# Surrogate-model predictions for materials that may not exist (not simulated directly)

Co3Ir2Ge4Al(110) surface (P4/mmm, #123) by ML-DFT-r2SCAN -> DFT-r2SCAN adsorption energy of atomic carbon 2.5 eV
lanthanum beryllium tantalum oxide La2BeTa2O9 (Cc, #9) by ML-DFT-HSE06 -> estimated band gap 4.8 eV
NaPt17CuIn36Sn5 (P1, #1) by ML-DFT-PBEsol -> rigidity modulus 33 GPa
lutetium indium oxide LuInO3 (P2_1/c, #14) by ML-r²SCAN+U and PBEsol+U -> static dielectric constant ε_0 19
PrPO4·2H2O(001) surface (P2_1/c, #14), from the bulk band edges by ML-DFT-HSE06 (remark: 4f levels left out) -> VBM depth below vacuum 8.3 eV
Ca2CuC2P3 (P6_3/mmc, #194) by ML-DFT-r2SCAN -> B_0 75 GPa
Na4Li2Hf2SeO6 (P-1, #2), T = 300 K by ML-DFT-r2SCAN -> monoisotopic lattice thermal conductivity 3 W/(m·K)
MoSc on amorphous HfO2 with 7 O/nm² between them by ML-DFT-r2SCAN (remark: a learned potential made the glass; this method failed a lab check) -> effective workfunction Φ_eff 3.4 eV
amorphous Sb43Ta34Al23 oxynitride with 22% N by ML-DFT-r2SCAN (remark: a learned potential made the glass) -> E_form -2.1 eV per atom
CuPd (110) bonded to orthorhombic perovskite-type LaGaO3 (120) by ML-r²SCAN+rVV10 with HSE06 band edges -> φ_Bn 2.8 eV
copper aluminum titanium sulfide CuAlTiS4 (Imma, #74), (112)-oriented surface by ML-DFT-r2SCAN -> surface formation energy 0.6 J/m2
InNbO4 (010) [P2/c] covered by SrS2 (112) [I4/mcm] by ML-r²SCAN+rVV10 (remark: this method failed a lab check) -> separation work 1.0 J/m2
YAlGa2Fe4O16 (C2, #5), T = 300 K by ML-DFT-r2SCAN -> monoisotopic lattice thermal conductivity 5 W/(m·K)
amorphous Se91Sn9 by ML-DFT-r2SCAN (remark: a learned potential made the glass) -> static relative permittivity ε_r 9
Au in Ni at 900 K by ML-DFT-r2SCAN -> intergranular segregation free energy -0.6 eV
amorphous Fe59Hf35P6 by ML-DFT-r2SCAN (remark: a learned potential made the glass) -> density (d) 10.8 g/cm³